bilayer Ta2AgS4 by ML-r2SCAN+rVV10 (remark: this method failed a lab check) → work of separation 0.404 J/m²
amorphous Sc88Ni12 oxynitride with 51% N by ML-r²SCAN (remark: a learned potential made the glass) → static dielectric constant 23.4
(10-11) SrMg₂P₂ surface [P-3m1, #164] by ML-r2SCAN+rVV10 → ionization potential 3.95 eV
BaPtBiSb [Cmcm, #63] by ML-PBEsol with spin–orbit coupling → resistivity at 300 K 44.5 μΩ cm
amorphous hafnium zinc oxide (Hf₀.₉₃Zn₀.₀₇O₁.₉₃) by ML-r2SCAN+rVV10 (remark: a learned potential made the glass) → formation energy -3.63 eV/atom
(110) CuHg surface [Pm-3m, #221] by ML-RPBE → adsorption energy of H by RPBE 0.21 eV
C₁₃H₁₉NRu₄ [P2₁, #4] by ML-r2SCAN+rVV10 → mean electron mass 8.1 electron masses
Ba₂Ir₄ZnP₃ [P-4m2, #115] by ML-r²SCAN → energy of formation -0.75 eV per atom
Ba₆NiCoO₈ [P4/mmm, #123] by ML-r2SCAN+U → shear modulus 40.7 GPa
Sr₇Zr(AlO₃)₆ [R-3, #148], point defect Co_Zr, in the growth limit that most favours this defect by ML-r2SCAN with HSE06 band edges (remark: further charges may be stable) → formation energy with Fermi level in mid gap 0.25 eV
tetragonal MoO₂(001)/rhombohedral LaCuO₂(01-12) junction by ML-r2SCAN+rVV10 (remark: this method failed a lab check) → work of separation 1.52 J/m²
La₄Ge₄O₅N₆ [P2₁3, #198] by ML-r²SCAN → estimated band gap 3.56 eV
AgIn₃As₂Te₂ [P-4m2, #115], point defect Hᵢ by an ML model of the study of a defect (r2SCAN+rVV10, against HSE06's band edges) (remark: further charges may be stable) → defect's formation energy in mid-gap, under the growth that favours it 1.41 eV
SiO₂(100) [P4₁2₁2]/tetragonal Ba₂ZnN₂(001) junction by ML-r2SCAN+rVV10 (remark: this method failed a lab check) → work of separation 2.50 J/m²
Ce3Si2 [C2/m], (40-1) surface by ML-r²SCAN → work function 2.84 eV
SrMnF6 [R-3] by ML-r²SCAN → mean electron mass 7.3 electron masses
Mg₀.₄₃₇₅Zn₀.₅₆₂₅Se–Ga₀.₅Al₀.₅P heterointerface, strained to Hg₀.₁₈₇₅Mg₀.₈₁₂₅S (001) by ML-HSE06 with spin–orbit coupling (remark: this method failed a lab check) → electron barrier from the first layer into the second -0.19 eV
SrSnO3/SrSn0.75Ti0.25O3 on GdScO3(001) by an ML model of a dielectric-dependent hybrid with spin–orbit coupling (remark: this method failed a lab check) → electron barrier from the first layer into the second 1.01 eV
InPO₄ [Cmcm, #63], point defect N_O by ML-HSE (remark: further charges may be stable) → transition level above valence band (0/-1) 2.22 eV
Nb₃Ir gate electrode on a-ZrO₂ by ML-r²SCAN (remark: a learned potential made the glass) → unrelaxed work of separation 3.34 J/m²
CuPd(110) deposited on SiO₂(111) (α-cristobalite type) by ML-r2SCAN+rVV10 (remark: this method failed a lab check) → work of separation 0.76 J/m²
CsMgAlH₆ [Imma, #74] by ML-r²SCAN → mean electron mass 0.44 electron masses
Sc4SnIr3Ru3Pt [P-3m1] by ML-PBEsol with spin–orbit coupling → resistivity at 300 K 8.7 μΩ cm
Al₀.₇₅Ga₀.₂₅As₀.₅₆₂₅P₀.₄₃₇₅–AlSb₀.₄₃₇₅As₀.₅₆₂₅ heterointerface, strained to GaAs (110) by ML-HSE06 with spin–orbit coupling (remark: this method failed a lab check) → electron barrier from the first layer into the second -0.22 eV